Estimated by a model fitted to DFT

{"compound": "β-Ga2O3", "system": "interstitial Ga next to interstitial O", "method": "estimated HSE06", "pair binding energy (Ga_i(+3) + O_i(0) → Ga_i–O_i(+3)) [eV]": 0.46}
{"compound": "4H-SiC", "system": "Ge on the Si site paired with interstitial Ni", "method": "ML-predicted HSE06", "pair binding energy (Ge_Si(0) + Ni_i(+1) → Ge_Si–Ni_i(+1)) [eV]": 0.02}
{"compound": "cubic Y2O3", "space_group": "Ia-3", "system": "S on O's site next to interstitial Mn", "method": "ML-HSE06", "binding energy of the pair in charge state -1 [eV]": 0.39}
{"compound": "α-quartz SiO2", "system": "one Cu atom in an interstitial position paired with a single O interstitial at nearest-neighbour distance", "method": "surrogate HSE06", "binding energy of the complex formed via Cu_i(+1) + O_i(0) → Cu_i–O_i(+1) [eV]": 1.15}
{"compound": "rutile GeO2", "system": "nitrogen replacing an oxygen atom next to an extra, interstitial sodium atom", "method": "ML-estimated HSE06", "neutral-state association energy [eV]": 2.15}
{"compound": "β-Si3N4", "system": "substitutional Zr on the Si site with a single Be interstitial as its nearest neighbour", "method": "ML-predicted HSE06", "fixed-charge binding energy for Zr_Si(0) + Be_i(0) → Zr_Si–Be_i(0) [eV]": 1.25}
{"compound": "monoclinic ZrO2", "system": "first-neighbour pair formed by the Mn_Zr substitutional defect and C substituting for O", "method": "estimated HSE06", "binding energy of the complex formed via C_O(+3) + Mn_Zr(-2) → C_O–Mn_Zr(+1) [eV]": 2.82}
{"compound": "ferroelectric orthorhombic HfO2", "system": "Ca_Hf-Lu_Hf complex", "method": "ML-predicted HSE06", "fixed-charge binding energy (q = +1) [eV]": 0.82}
{"compound": "Hf0.5Zr0.5O2 in hafnia's polar orthorhombic form, with Hf and Zr in alternate (001) planes", "system": "Sb occupying one Hf site paired with substitutional Mn on the Hf site at nearest-neighbour distance", "method": "estimated HSE06", "binding energy (positive if they attract) (Mn_Hf(-2) + Sb_Hf(+1) → Mn_Hf–Sb_Hf(-1)) [eV]": 0.46}
{"compound": "zinc-blende SiGe", "space_group": "F-43m", "system": "nearest-neighbor pair of a hydrogen interstitial and tantalum replacing a silicon atom, an ordered alloy", "method": "surrogate HSE06", "binding energy for all-neutral constituents [eV]": 1.45}
{"compound": "crystalline InGaZnO4, with Ga and Zn ordered in rows", "system": "Al atom occupying a Ga site next to Hf in place of one In atom", "method": "ML-estimated HSE06", "binding energy evaluated at the conduction band's bottom [eV]": 0.06}
{"compound": "hafnon (HfSiO4)", "system": "Ga on Hf's site next to Ge on Si's site", "method": "ML-estimated HSE06", "binding energy (positive if they attract) (Ga_Hf(+1) + Ge_Si(0) → Ga_Hf–Ge_Si(+1)) [eV]": 0.28}
{"compound": "bulk 2H-WS2", "system": "complex of Se on the S site and interstitial H", "method": "ML-HSE06", "binding energy of the pair in charge state -1 [eV]": 0.06}
{"compound": "theta-Al2O3", "space_group": "C2/m", "system": "hafnium in place of one aluminum atom next to a niobium atom occupying an aluminum site", "method": "ML-predicted HSE06", "binding energy for Hf_Al(+1) + Nb_Al(0) → Hf_Al–Nb_Al(+1) [eV]": 0.44}
{"compound": "zinc-blende GaAs", "system": "F substituting for As beside B in place of one Ga atom", "method": "surrogate HSE06", "binding energy (positive if they attract) (Fermi level at mid-gap) [eV]": 0.35}
{"compound": "zinc-blende GaP", "system": "Mn_i interstitial beside a Cl atom occupying a P site", "method": "estimated HSE06", "binding energy of the complex formed via Cl_P(+2) + Mn_i(+1) → Cl_P–Mn_i(+3) [eV]": -0.59}
{"compound": "cuprite Cu2O", "system": "As on the Cu site paired with a Mn_Cu substitution", "method": "surrogate HSE06", "neutral complex dissociation energy [eV]": 0.38}
{"compound": "hexagonal BN", "system": "one Sb atom in place of a host B atom directly beside Cl occupying one N site", "method": "ML-predicted HSE06", "stabilization energy of the pair in Cl_N(+1) + Sb_B(0) → Cl_N–Sb_B(+1) [eV]": 2.85}
{"compound": "wurtzite GaN", "system": "complex of Si substituting for N and Zn substituting for Ga", "method": "surrogate HSE06", "binding energy (positive if they attract) (between neutral defects) [eV]": 1.8}
{"compound": "wurtzite AlN", "system": "1NN complex of the P_N substitutional defect with a single N vacancy", "method": "estimated HSE06", "binding energy of the 0 complex [eV]": 0.66}
{"compound": "ceria (CeO2)", "space_group": "Fm-3m", "system": "B_Ce-P_O complex", "method": "ML-HSE06", "binding energy (positive if they attract) (between neutral defects) [eV]": 3.56}
{"compound": "silicon", "system": "nearest-neighbor pair of a Cu_i interstitial and As in place of one Si atom", "method": "ML-predicted HSE06", "defect-pair binding energy for As_Si(+1) + Cu_i(0) + e⁻ → As_Si–Cu_i(0) [eV]": 0.43}
{"compound": "α-Ge", "system": "C on the Ge site paired with Te on the Ge site", "method": "surrogate HSE06", "binding energy of the neutral pair [eV]": 0.42}
{"compound": "zinc-blende CdTe", "system": "1NN complex of La occupying one Cd site with the Cl interstitial", "method": "ML-HSE06", "binding energy with the Fermi level at the valence band's top [eV]": -0.01}